Estimates, from a fitted model

# ML-estimated bandgap [electron volts]; ML-estimated Debye temperature [kelvin]; ML-estimated volume per atom [Å³]; ML-estimated indentation hardness [GPa]; ML-estimated bulk modulus B [GPa]
Ca3Si0.45Ge0.55O: 0.81 443 21 5.3 67
Tl2SiSe3: 1.74 127 29 0.71 21.1
FeGe9P7: 0.72 411 18.4 5.8 75
Cs0.02Ba0.98Lu2Te4: 1.43 172 34 1.9 39.6
CaSr4V4B2O18: 3.10 443 13.3 5.9 76
NdLaO3: 5.06 381 16.0 6.0 132
Ba0.29Sr0.71MnO3: 2.29 461 12.2 7.1 123
CoSbO4: 1.94 571 10.4 12 204
Ba0.12Mg3.88O3: 4.69 718 11.0 8 127
Ba3Ho3Li9Sb9B: 0.65 241 25 2.8 38.8
TaAlN2O: 2.55 552 10.8 17 228
Cu0.36Mg0.64WO4: 2.53 425 11.0 9 144
La3PO5Cl2: 5.17 320 17.4 4.1 81
Na2Mo2Se2O11: 3.47 309 14.0 2.5 40.0
MgAl1.6In0.4Se4 [Pnma]: 2.81 255 24 2.5 47.6
Zr0.8Hf0.2GeTe4: 0.49 184 29 2.0 30.5
BaHgAsS3 [Cc]: 2.31 178 27 1.1 30.7
Rb0.1Cs0.9PrCdTe3: 1.81 134 38 1.3 18.3
Cu0.4Tl0.6GaTe2 [I-42d]: 0.93 178 30 1.6 31.7
SrYb2Si2O8: 4.24 455 12.8 10 127
CrMgO6Sr2 [I4/m]: 1.53 484 11.9 9 131
TiK2Cl6O18 [R-3]: 4.26 253 15.0 1.4 16.4
InAgTeS: 1.39 173 28 1.4 43.2
CsCuI3: 1.45 107 40 0.77 13.1
K3In2P3S12: 2.63 214 26 1.4 20.0
ErOI: 4.46 201 23 3.1 41.5
AgGa0.31In0.69Se2: 1.42 178 26 1.5 47.0
AgCuHgSiTe4: 0.80 172 29 1.7 47.5
CO2Sr: 4.02 318 14.6 3.2 57
Cs0.9K0.1F: 9.55 176 26 0.50 25.3
BeO2Zn: 5.19 647 9.2 9 171
Ba0.75Eu0.25ZrO3: 3.30 484 14.6 10 145